Surrogate-model predictions

Q: What does ML-estimated DFT-HSE06 give for a complex of Sc on the Ti site and N on the O site in anatase (titanium dioxide) (remark: shallow levels aren't counted)?
A: The (+4/-2) defect level above the top of the valence band is 2.27 eV.

Task: estimate the surrogate DFT-HSE06 result for Ga on C's site next to interstitial N in 4H-SiC in P63mc (remark: shallow levels aren't counted).
Answer: (+2/+1) defect level above the top of the valence band 0.6 eV

Task: estimate the surrogate DFT-HSE06 result for a complex of Zr on the Ga site and As on the Ga site in wurtzite gallium nitride in P63mc (remark: shallow levels aren't counted).
Answer: (+3/+1) defect level above the top of the valence band 1.88 eV

Q: What does ML-predicted DFT-HSE06 give for a complex of S on the O site and As on the O site in alpha-quartz silica (remark: shallow levels aren't counted)?
A: The (+3/+2) defect level above the top of the valence band is 0.49 eV.

Q: What does ML-DFT-HSE06 give for a complex of a Zr self-interstitial and Ga on the Zr site in monoclinic zirconia (remark: shallow levels aren't counted)?
A: The (+1/0) defect level above the top of the valence band is 4.41 eV.

Q: What does ML-DFT-HSE06 give for Be on B's site next to interstitial K in h-BN in P63/mmc (remark: shallow levels aren't counted)?
A: The (+1/0) defect level above the top of the valence band is 0.11 eV.

Task: estimate the estimated DFT-HSE06 result for a complex of Cd on the Hf site and Al on the Hf site in baddeleyite-type hafnium oxide (remark: shallow levels aren't counted).
Answer: (0/-1) defect level above the top of the valence band 0.87 eV

Task: estimate the estimated DFT-HSE06 result for a complex of Te on the O site and Al on the Sc site in cubic scandium oxide (remark: shallow levels aren't counted).
Answer: (+6/+4) defect level above the top of the valence band 0.01 eV